Machine-learning estimates, not calculations

* W5Si3 (100) grown on CdUO4 (010): estimated r2SCAN+rVV10 (remark: this method failed a lab check: work of separation) separation work 1.79 J/m²
* InP (111)B grown on CdBr2 (0001) [4H polytype]: estimated r2SCAN+rVV10 separation work 0.23 J/m²
* Mo3Ga (100) grown on CaO (100): estimated r2SCAN+rVV10 (remark: this method failed a lab check: work of separation) separation work 1.67 J/m²
* LaNi2 (100) grown on LaGa2 (0001): estimated r2SCAN+rVV10 separation work 2.74 J/m²
* Hf (10-11) grown on Li2PdO2 (001): estimated r2SCAN+rVV10 (remark: this method failed a lab check: work of separation) separation work 4.02 J/m²
* ZrGe2 (010) grown on Nb (110): estimated r2SCAN+rVV10 separation work 4.48 J/m²
* I4/mcm Ta2B(211) on P-62m Pt2Ge(10-10): estimated r2SCAN+rVV10 separation work 4.43 J/m²
* YB2 (10-11) grown on Ni3N (0001): estimated r2SCAN+rVV10 separation work 3.79 J/m²
* RbCaF3 (100) grown on SnS2 (0001): estimated r2SCAN+rVV10 separation work 0.26 J/m²
* Pd (111) grown on ZrTe5 (010): estimated r2SCAN+rVV10 separation work 1.45 J/m²
* Fm-3m LuN(100) on Fm-3m CaO(100): estimated r2SCAN+rVV10 separation work 2.35 J/m²
* Ta (111) grown on cubic CdS (111)B: estimated r2SCAN+rVV10 (remark: this method failed a lab check: work of separation) separation work 2.93 J/m²
* LaYO3 (100) grown on KNiF3 (100): estimated r2SCAN+rVV10 separation work 1.19 J/m²
* MoN (10-10) grown on InP (100): estimated r2SCAN+rVV10 (remark: this method failed a lab check: work of separation) separation work 2.14 J/m²
* α-W (110) grown on SrCaSi (100): estimated r2SCAN+rVV10 (remark: this method failed a lab check: work of separation) separation work 1.21 J/m²
* Nb2Se3 (10-1) grown on ZrSiS (001): estimated r2SCAN+rVV10 separation work 0.35 J/m²